Predictions of a model fitted to DFT for real and hypothetical materials:

With ML-r2SCAN, we obtain for Co and Zn on each other's sites in ZrCo2Zn in Fm-3m (charge: 0) an E_f (close antisite pair) of 0.44 eV.
With ML-r2SCAN, we obtain for LuZr₁₀TiN₁₂ in P6₃/mcm a shear modulus of 164 GPa.
Calculations on the (110) surface of Mg3Ti4CrO12 in P4/mnc with ML-RPBE yield a RPBE adsorption energy of C of 4.18 eV.
With ML-r2SCAN+rVV10, we obtain for CsS(101) [Immm]/CuSbS₂(001) [Pnma] (remark: this method failed a lab check) a W_sep of 0.42 J/m^2.
With ML-HSE06, we obtain for the (112̄) surface plane of Ge₂B₂O₅ in P1 (from the bulk band edges) an ionisation energy of 6.69 eV.
With ML-HSE06+SOC, we obtain for Ge0.875Sn0.125/Si0.6875Ge0.3125 on Ge(001) (remark: this method failed a lab check) a conduction-band offset (Si₀.₆₈₇₅Ge₀.₃₁₂₅ minus Ge₀.₈₇₅Sn₀.₁₂₅) of -0.45 eV.
Calculations on the (100) surface plane of In₁₄VS₁₄ in P1̄ with ML-r2SCAN+rVV10 yield a work function Φ of 4.49 eV.
Calculations on Zr₃Al₃C₅(0001) [P6₃/mmc]/V₂MoO₈(010) [Cmm2] with ML-r2SCAN+rVV10 (remark: this method failed a lab check) yield a W_sep of 3.54 J/m^2.
With ML-r2SCAN, we obtain for the (103) surface plane of Nb₂W₃ in I4/mmm a work function Φ of 4.14 eV.
With ML-r2SCAN, we obtain for La₄CS₃ in Cmmm an estimated band gap of 0.00 eV.
Calculations on NaLiZnAs₂O₇ in C222₁ with ML-r2SCAN yield an electron band mass of 0.48 m_e.
Calculations on PuHfZr₃UO₁₂ in P2₁/c with ML-r2SCAN yield an electron band mass of 15.0 m_e.
With ML-r2SCAN, we obtain for a Mn gate on amorphous ZrO₂ (remark: a learned potential made the glass; this method failed a lab check) an effective work function of the metal on the dielectric of 4.20 eV.
Calculations on Ba₂O₂ in Immm with ML-HSE06 yield a high-frequency dielectric constant of 3.65.
With ML-r2SCAN, we obtain for a neutral oxygen monovacancy in Zr₃Ir₆N₃O₁₁ in P4̄m2 (O-rich regime) a formation enthalpy of 3.27 eV.
Calculations on PbSe(100) [Fm3̄m] on an AgGaS₂(101) [I4̄2d] substrate with ML-r2SCAN+rVV10 with HSE06 band edges yield a valence-band offset (PbSe minus AgGaS₂) of 0.95 eV.
With ML-RPBE, we obtain for the (100) surface plane of MnRu₆P in P4/mmm a RPBE adsorption energy of H of -0.53 eV.
With ML-r2SCAN+rVV10 with HSE06 band edges, we obtain for Cmcm CrB(010) on I4/mcm KN3(112) (remark: this method failed a lab check) an Ec − EF at the interface of 1.97 eV.
With ML-r2SCAN, we obtain for a Nb₃Mn gate on amorphous ZrO₂, with 4.5 O/nm² at the interface (remark: a learned potential made the glass; this method failed a lab check) an effective work function of the metal on the dielectric of 3.95 eV.
With ML-HSE06+SOC, we obtain for the In₀.₅Al₀.₂₅Ga₀.₂₅As/AlGaSb (Al content 6.25%) heterojunction (substrate: InP(001)) (remark: this method failed a lab check) a conduction-band offset (Al₀.₀₆₂₅Ga₀.₉₃₇₅Sb minus In₀.₅Al₀.₂₅Ga₀.₂₅As) of 0.63 eV.
Calculations on Mn₄O₅ in I4/m with ML-r2SCAN+U (remark: without LO-TO splitting) yield a highest-frequency Γ mode without LO–TO splitting of 553 1/cm.
Calculations on the (011̄) surface plane of SrCaRa(PO₄)₂ in P1̄ with ML-r2SCAN+U yield a surface energy of 0.61 J/m^2.
With ML-r2SCAN, we obtain for the (011) surface plane of LiNbO₃ in Pnma an ionisation energy of 7.49 eV.
With ML-r2SCAN, we obtain for Nb5Fe4 in P321 a formation enthalpy of 0.07 eV atom⁻¹.
Calculations on the (11-1) surface of TlZnB5O10 in P21/c with ML-r2SCAN yield an ionisation energy of 6.81 eV.
With ML-r2SCAN, we obtain for MgTlSn in I4₁/amd an electrical resistivity at 300 K of 22.4 μΩ-cm.
Calculations on the (100) surface plane of Co₄Pt in P2₁/m with ML-r2SCAN yield a surface energy of 2.18 J/m^2.
With ML-r2SCAN with hybrid band edges, we obtain for amorphous Nd0.6Si0.4O1.7 on InAs (remark: a learned potential made the glass; this method failed a lab check; 4f levels left out) a conduction-band offset (Nd₀.₆Si₀.₄O₁.₇ minus InAs) of 3.83 eV.
Calculations on the (010) surface plane of Ca₂ZnSe₃ in Cc (from the bulk band edges) with ML-HSE06 yield an ionisation energy of 5.73 eV.
Calculations on amorphous Ge-As-Ag (29 at.% As and 26 at.% Ag, balance Ge) with ML-r2SCAN with HSE06's shift (remark: a learned potential made the glass; this method failed a lab check) yield an estimated Tauc optical gap of 0.33 eV.
With ML-r2SCAN, we obtain for Ba₃GaAl₈ in P6₃mc a formation enthalpy of -0.25 eV atom⁻¹.
Calculations on Pm-3m SrMg(110) on P63/mmc GaSe(0001) with ML-r2SCAN+rVV10 with HSE06 band edges (remark: this method failed a lab check) yield an Ec − EF at the interface of 0.51 eV.